{"formula": "I4/mmm NbPd3(112) on R-3 ZnSnF6(01-12)", "xc": "ML-r²SCAN+rVV10", "remark": "this method failed a lab check", "work per unit area to separate the interface into two free surfaces [J/m²]": 1.26}
{"formula": "amorphous Si-La-O-N (cation ratio Si:La = 51:49, N/(N+O) = 0.1)", "xc": "an ML model of a learned potential", "mass density [g/cm^3]": 4.63}
{"formula": "trigonal Ag2CuInF6", "sg": "P31m, trigonal", "xc": "ML-r²SCAN", "remark": "without LO-TO splitting", "maximum zone-center phonon frequency (no LO-TO splitting) [cm-1]": 460}
{"formula": "tetragonal Dy4HgSe2", "sg": "I4/mmm, tetragonal", "xc": "ML-HSE", "remark": "4f levels left out", "predicted energy gap [eV]": 0.00}
{"formula": "ZnTe", "sg": "P6422", "case": "Sn on Te's site", "xc": "an ML model of the study of a defect (r²SCAN+rVV10, against HSE06's band edges)", "remark": "further charges may be stable", "ΔH_f of the defect at E_F = E_VBM + E_g/2 in its most favorable growth limit [eV]": 1.69}
{"formula": "bilayer As2SO6", "xc": "ML-r²SCAN+rVV10", "remark": "this method failed a lab check", "energy per unit area required to separate the layers [J/m²]": 0.315}
{"formula": "Zr4IrBi", "sg": "I422", "case": "(101) surface", "xc": "ML-r²SCAN", "γ_surf [J/m²]": 1.40}
{"formula": "amorphous Nb–Sb–Te (38 at.% Nb, 23 at.% Sb and 39 at.% Te)", "xc": "ML-r²SCAN+rVV10", "remark": "a learned potential made the glass", "energy of formation [eV atom⁻¹]": -0.20}
{"formula": "Er2CdS4 spinel", "case": "V_S defect", "xc": "ML-r²SCAN+rVV10 with HSE06 band edges", "remark": "further charges may be stable; 4f levels left out", "trap level E_t − E_v (+/0) [eV]": 1.85}
{"formula": "MgSiN2(100)/KO(110)", "xc": "ML-r²SCAN+rVV10", "remark": "this method failed a lab check", "work per unit area to separate the interface into two free surfaces [J/m²]": 1.26}
{"formula": "amorphous Ni63Si37 oxide", "xc": "ML-r²SCAN", "remark": "a learned potential made the glass", "static relative permittivity": 8.1}
{"formula": "(110)-oriented cubic Ag12FeAl3S16 surface", "sg": "I-43m, cubic", "xc": "ML-r²SCAN", "γ_surf [J/m²]": 0.42}
{"formula": "amorphous MgLaAlOx (Mg:La:Al = 60:31:9)", "xc": "ML-r²SCAN+rVV10", "remark": "a learned potential made the glass", "energy of formation [eV atom⁻¹]": -3.17}
{"formula": "(131)-oriented monoclinic Sc6Sb5S surface", "sg": "C2/m, monoclinic", "xc": "an ML model of the study of adsorption in HSE06 (starting from r²SCAN+rVV10's structures)", "HSE06 adsorption energy of S [eV]": -0.88}
{"formula": "junction between Ga0.25In0.75As and AlSb0.9375As0.0625, pseudomorphic on In0.5Al0.5As(001)", "xc": "ML-HSE06 with spin–orbit coupling", "remark": "this method failed a lab check", "valence band lineup (In0.75Ga0.25As measured from AlAs0.0625Sb0.9375) [eV]": -0.35}
{"formula": "(010)-oriented orthorhombic FeRu5Ga6 surface", "sg": "Immm, orthorhombic", "xc": "ML-GGA-PBEsol", "workfunction [eV]": 4.78}
{"formula": "orthorhombic Cs4HfSnBr2Cl10", "sg": "Pmn21, orthorhombic", "xc": "ML-HSE", "predicted energy gap [eV]": 3.45}
{"formula": "amorphous Ni–O (73 at.% Ni and 27 at.% O, 2.102 g/cm3)", "xc": "ML-r²SCAN", "remark": "a learned potential made the glass", "static relative permittivity": 14.7}
{"formula": "HfSi in contact with AlN(0001)", "xc": "ML-r²SCAN with HSE06 band edges", "remark": "this method failed a lab check", "n-type barrier height [eV]": 2.54}
{"formula": "OsO2 on BP(110)", "xc": "ML-r²SCAN", "interfacial energy [J/m²]": -2.18}
{"formula": "KMn2Cu2AsSe2", "sg": "P4mm", "xc": "ML-r²SCAN", "shear elastic modulus [GPa]": 19.9}
{"formula": "triclinic Al11O15N", "sg": "P1, triclinic", "case": "Ga_Al defect", "xc": "ML-r²SCAN with HSE06 band edges", "remark": "further charges may be stable", "trap level E_t − E_v (0/-) [eV]": 5.94}
{"formula": "amorphous Zr42Hf23Fe22Ti13 oxide", "xc": "ML-r²SCAN", "remark": "a learned potential made the glass", "static relative permittivity": 21.5}
{"formula": "orthorhombic Li5Te2Br", "sg": "Imm2, orthorhombic", "xc": "ML-r²SCAN", "shear elastic modulus [GPa]": 11.7}